Approximate values: calculated results with some random noise added.

The ΔE relative to the closest pair (lowest found, q = 0, d = 4.74 Å) that approximate r2SCAN meta-GGA assigns to F on O's site next to Ga on Hf's site in HfZrO4 (Pc, an ordered alloy) is about 0.3 eV.
Evaluating the ΔE relative to the closest pair (lowest found, q = -1, d = 4.74 Å) for F on O's site next to Sr on Hf's site in HfZrO4 (Pc, an ordered alloy) with approximate r2SCAN meta-GGA gives about 0.17 eV.
What does approximate r2SCAN meta-GGA give for the ΔE relative to the closest pair (lowest found, q = +3, d = 4.57 Å) of a Cl-on-O substitution adjacent to a Si-on-Zn substitution in ZnO (zinc(II) oxide)? -0.8 eV.
Density functional theory with approximate r2SCAN meta-GGA puts the ΔE relative to the closest pair (lowest found, q = 0, d = 4.81 Å) for an Al-on-Hf substitution adjacent to a F-on-O substitution in HfZrO4 (HZO) (Pc, an ordered alloy) at 0.29 eV.
System: a Na-on-Zn substitution adjacent to a Na-on-Zn substitution in ZnO (zinc(II) oxide); functional: approximate r2SCAN meta-GGA; ΔE relative to the closest pair (lowest found, q = -2, d = 4.56 Å): -0.19 eV.
The short answer is that the approximate r2SCAN meta-GGA ΔE relative to the closest pair (lowest found, q = +2, d = 3.61 Å) for an As-on-Si substitution adjacent to a N-on-C substitution in 4H-silicon carbide is about -0.54 eV.
When a C-on-O substitution adjacent to a La-on-Zr substitution in monoclinic zirconium oxide is treated with approximate r2SCAN meta-GGA, the ΔE relative to the closest pair (lowest found, q = -3, d = 4.63 Å) is about -0.48 eV.
In this work, the ΔE relative to the closest pair (lowest found, q = +2, d = 4.54 Å) for S on N's site next to Si on Ga's site in wurtzite GaN (P63mc) at the approximate r2SCAN meta-GGA level is about -0.67 eV.
For a system consisting of a C-on-O substitution adjacent to an In-on-Hf substitution in baddeleyite-type hafnium dioxide, the approximate r2SCAN meta-GGA ΔE relative to the closest pair (lowest found, q = -3, d = 3.84 Å) is -0.13 eV.
Result for P on a lattice site adjacent to Si on a lattice site in C (carbon) (Fd-3m), approximate r2SCAN meta-GGA level, ΔE relative to the closest pair (lowest found, q = +1, d = 2.95 Å): about -1.88 eV.
If you need the ΔE relative to the closest pair (lowest found, q = -1, d = 5.28 Å) for a P-on-Se substitution adjacent to a W vacancy in 2H-tungsten diselenide (remark: P_Se–v_W can rearrange into a lower defect), approximate r2SCAN meta-GGA gives 0.28 eV.
Checked the approximate r2SCAN meta-GGA ΔE relative to the closest pair (lowest found, q = 0, d = 6.11 Å) for Cl on Te's site next to P on Te's site in ZnTe (F-43m) and got 0.2 eV.
